All results below come from a machine-learned surrogate that estimates what the named method would give; none is a calculation or measurement. Some random noise has been added.

The value we adopt for the surrogate HSE interstitial binding energy (relative to the existing neutral cluster and a distant neutral interstitial, positive if bound) of an extra Ti atom between lattice sites added to a vacancy decorated with three Bi on adjacent substitutional sites in α-germanium is 1.5 eV.
If surrogate HSE is used for substitutional As adjacent to substitutional Pt (As_Si–Pt_Si) in Si, the resulting E_b (> 0 is attractive) for neutral pair from neutral constituents is 1.64 eV.
If you need the pair binding energy for neutral defects (energy cost of separating the pair) for Ti on Si's site next to interstitial Na in diamond cubic Si (Fd-3m), surrogate HSE gives about 0.6 eV.
System: an interstitial Ta atom added to the vacancy-centred Zn4V cluster in α-germanium; functional: surrogate HSE; capture energy (drop in energy on adding one neutral interstitial to the neutral cluster): 2.7 eV.
The surrogate HSE functional places the association energy (neutral pair from neutral constituents, energy released on pairing) for the zinc–aluminum complex (Zn_Si–Al_Si) in Si (silicon) at 0.55 eV.
At the surrogate HSE level, the binding energy (neutral pair from neutral constituents, isolated defects minus complex) for the Se–Mn complex (Se_Ge–Mnᵢ) in zincblende Si₀.₅Ge₀.₅ (long-range-ordered alloy) is 0.4 eV.
For the dopant-decorated vacancy As2S2V in Ge (germanium), the total complex binding energy (summed formation energies of the neutral constituents minus that of the neutral cluster) expected from surrogate HSE is 7.8 eV.
Modelling the vacancy-dopant cluster Ga2NV in Si with surrogate HSE, one finds that the overall cluster binding energy (all species neutral, positive when more stable than the fully separated parts) is about 4.88 eV.
Turning to the Ta-La pair (Taᵢ–La_Si) in Si, the surrogate HSE E_bind (neutral defects, energy cost of separating the pair) amounts to about 2.7 eV.
Checked the surrogate HSE total binding energy (fully separated minus clustered, neutral charge states throughout) for a monovacancy with two Zn and one Si substituted in its first shell in diamond-cubic germanium and got 2.2 eV.
If you need the interstitial detachment energy (cost of moving the added interstitial far from the cluster, all species neutral) for a cluster of one Al substituted next to a vacancy in α-Ge with interstitial Nb attached, surrogate HSE gives 2.6 eV.
The surrogate HSE prediction for the pairing energy (neutral defects, positive if bound) of the O-Ta pair (O_Ge–Ta_i) in germanium is 3.4 eV.
Our surrogate HSE estimate of the binding energy E_b (neutral pair from neutral constituents, isolated defects minus complex) for Ru on Ge's site next to Y on Ge's site in diamond-cubic Ge (Fd-3m) is 1.52 eV.
Using surrogate HSE, we find that the interstitial trapping energy (energy before capture minus energy after, neutral charge states throughout) for an extra Hf atom between lattice sites attached to a monovacancy with three Mg substituted in its first shell in diamond-cubic Ge (Fd-3m) is 2.66 eV.
We report the surrogate HSE interstitial binding energy (relative to the existing neutral cluster and a distant neutral interstitial, positive if bound) for one Mo atom in an interstitial position trapped by the B4V cluster in diamond-cubic Ge (Fd-3m) as 4.7 eV.
For Pd at an interstitial site bound to a vacant site bordered by one Si in substitutional positions in diamond-cubic Ge (Fd-3m) (remark: all defects neutral), surrogate HSE gives the binding energy of the added interstitial as 4.02 eV.
Question: For the Ge3PV cluster in diamond cubic Si (Fd-3m), what is the total neutral-cluster binding energy in surrogate HSE? Answer: 3.4 eV.
